According to ML-r2SCAN+rVV10, Co2MnSi (211) (Fm-3m) on ThN (100) (Fm-3m) (remark: this method failed a lab check) has a work of separation of 3.01 J/m². According to ML-r2SCAN+rVV10, TaO2 (100) (P42/mnm) on GaSb (110) (F-43m) (remark: this method failed a lab check) has a work of separation of 0.63 J/m². At the ML-r2SCAN+rVV10 level, GaN (10-10) (P63mc) on Tl2O (0001) (R-3m) (remark: this method failed a lab check) shows a work of separation of 0.59 J/m². According to ML-r2SCAN+rVV10, Ag2BaS2 (10-11) (P-3m1) on Hf (0001) (P63/mmc), lattice match 2 (remark: this method failed a lab check) has a work of separation of 2.07 J/m². At the ML-r2SCAN+rVV10 level, P-4m2 CdZnTe2(001) [zincblende (100)] on Pmn21 Te2SO7(010) (remark: this method failed a lab check) shows a work of separation of 0.14 J/m². At the ML-r2SCAN+rVV10 level, P41212 Ti5Si4(001) on Ibam SiSe2(100) (remark: this method failed a lab check) shows a work of separation of 1.37 J/m². At the ML-r2SCAN+rVV10 level, Cmcm ZrSi(010) on F-43m BeSe(100) (remark: this method failed a lab check) shows a work of separation of 1.10 J/m². According to ML-r2SCAN+rVV10, Ta2Se (001) (P4/nmm) on BaSnO3 (110) (Pm-3m), lattice match 2 (remark: this method failed a lab check) has a work of separation of 0.52 J/m². At the ML-r2SCAN+rVV10 level, W5Si3 (100) (I4/mcm) on Cu2GeSe3 (010) (Cc) (remark: this method failed a lab check) shows a work of separation of 1.91 J/m². According to ML-r2SCAN+rVV10, P63/mmc Ti2InN(0001) on F-43m FeAs(111)A, fit 2 (remark: this method failed a lab check) has a work of separation of 3.82 J/m². According to ML-r2SCAN+rVV10, Hf3Ge2 (100) (P4/mbm) on SnF4 (001) (I4/mmm) (remark: this method failed a lab check) has a work of separation of 3.36 J/m². According to ML-r2SCAN+rVV10, CdBr2 (0001) (P63mc) [4H polytype] on PoO2 (110) (Fm-3m) (remark: this method failed a lab check) has a work of separation of 0.25 J/m². At the ML-r2SCAN+rVV10 level, PrOCl (001) (P4/nmm) on SnF3 (100) (Fm-3m) (remark: this method failed a lab check) shows a work of separation of 0.33 J/m². At the ML-r2SCAN+rVV10 level, PbBr2 (101) (Pnma) on SrF2 (110) (Fm-3m) (remark: this method failed a lab check) shows a work of separation of 0.34 J/m². According to ML-r2SCAN+rVV10, ScAlN2 (100) (Pmc21) [wurtzite (11-20)] on AgCd2GaS4 (110) (Pmn21) (remark: this method failed a lab check) has a work of separation of 1.07 J/m². According to ML-r2SCAN+rVV10, ScAl3N4 (010) (Cm) [wurtzite (11-20)] on MgIn2S4 (100) (Fd-3m) (remark: this method failed a lab check) has a work of separation of 1.16 J/m².